Sr2TeS [R-3m] | ML-r2SCAN + SOC | SOC-induced spin-splitting parameter α (conduction band): 0.0000 eV Å
SrAgInS3 [P21/m] | ML-r2SCAN + SOC | SOC-induced spin-splitting parameter α (conduction band): 0.0000 eV Å
Ta4TlClO10 [P-1] | ML-r2SCAN + SOC | SOC-induced spin-splitting parameter α (conduction band): 0.0000 eV Å
B4H4KN3O5 [P21/c] | ML-r2SCAN + SOC | SOC-induced spin-splitting parameter α (conduction band): 0.0000 eV Å
C12H8F2OCl [P-1] | ML-r2SCAN + SOC | SOC-induced spin-splitting parameter α (conduction band): 0.0000 eV Å
B17H17Se2 [P-1] | ML-r2SCAN + SOC | SOC-induced spin-splitting parameter α (conduction band): 0.0000 eV Å
LaY3Sb4O12 [P-1] | ML-r2SCAN + SOC | SOC-induced spin-splitting parameter α (conduction band): 0.0000 eV Å
RbRaAuS2 [Pcca] | ML-r2SCAN + SOC | SOC-induced spin-splitting parameter α (conduction band): 0.0000 eV Å
BaPdO3 [R-3] | ML-r2SCAN + SOC | SOC-induced spin-splitting parameter α (conduction band): 0.0000 eV Å
BaB4O6F2 [P1] | ML-r2SCAN + SOC | SOC-induced spin-splitting parameter α (conduction band): 0.0647 eV Å
Sr2LaNbO6 [P21/c] | ML-r2SCAN + SOC | SOC-induced spin-splitting parameter α (conduction band): 0.0000 eV Å
NaSc(SO4)2 [P21/m] | ML-r2SCAN + SOC | SOC-induced spin-splitting parameter α (conduction band): 0.0000 eV Å
Tl2TeI2Br4 [C2/m] | ML-r2SCAN + SOC | SOC-induced spin-splitting parameter α (conduction band): 0.0000 eV Å
C12H12AgV3O5 [P-1] | ML-r2SCAN + SOC | SOC-induced spin-splitting parameter α (conduction band): 0.0000 eV Å
RbNaY2O4 [Cmcm] | ML-r2SCAN + SOC | SOC-induced spin-splitting parameter α (conduction band): 0.0000 eV Å
Be2CaSb2 [P-3m1] | ML-r2SCAN + SOC | SOC-induced spin-splitting parameter α (conduction band): 0.0000 eV Å